Estimates, from a fitted model

compound | ML-estimated band-gap energy [eV]
RbSbS<sub>3</sub> = 2.15
K<sub>2</sub>V<sub>3</sub>S<sub>8</sub> = 0.67
In<sub>0.9</sub>Ga<sub>0.1</sub>N [P6<sub>3</sub>mc] = 1.12
Cs2BaTa2Se11 = 1.59
ordered FeS<sub>0.5</sub>Se<sub>0.5</sub> = 0.93
Li<sub>0.5</sub>Zn<sub>1.1</sub>Ge<sub>0.9</sub>Ga<sub>0.5</sub>N<sub>3</sub> = 2.93
YGaSn<sub>2</sub>S<sub>5</sub> = 1.79
Ga0.79In0.21As0.76Sb0.24 = 0.77
GeSO = 3.98
As2Ce2Cs5S12Sm = 2.45
Ga<sub>4</sub>PdSe<sub>7</sub> = 2.01
KMg<sub>2</sub>BiCl<sub>2</sub>O<sub>3</sub> = 4.14
ZnSb<sub>1.5</sub>Bi<sub>0.5</sub>MoO<sub>7</sub> = 3.08
Tl6P4Pb3Se16 = 1.55
TlBeSb = 0.48
Ba<sub>2</sub>O<sub>6</sub>SrW = 3.65
K<sub>1.75</sub>Na<sub>0.25</sub>ZnGe<sub>2</sub>O<sub>6</sub> = 4.47
Mg<sub>0.15</sub>Mn<sub>0.85</sub>SiN<sub>2</sub> = 3.74
Na<sub>2</sub>ZnSi<sub>2</sub>S<sub>6</sub> = 3.72
La<sub>2</sub>SmH<sub>9</sub> = 2.08
Y1.26In0.74O3 = 4.14
NaInGe<sub>0.9</sub>Sn<sub>0.1</sub>S<sub>4</sub> = 2.93
Rb<sub>1.4</sub>Cu<sub>0.6</sub>GeS<sub>3</sub> = 2.43
Nd<sub>2</sub>AgO<sub>3</sub> = 2.99
KSb<sub>3</sub>F<sub>10</sub> = 5.15
InGaCuS<sub>2.975</sub>Se<sub>0.525</sub> = 1.84
MnP(SeO<sub>3</sub>)<sub>3</sub> = 3.99
beryllium peroxide (BeO<sub>2</sub>) = 6.61
MgAl<sub>2</sub>S<sub>3.2</sub>Se<sub>0.8</sub> = 4.05
La<sub>0.24</sub>Pr<sub>3.76</sub>Se<sub>3</sub>O<sub>4</sub> = 1.87
BaSr<sub>2</sub>As<sub>2</sub> [Cmc2<sub>1</sub>] = 1.60
magnesium orthotellurate (Mg<sub>3</sub>TeO<sub>6</sub>) = 4.56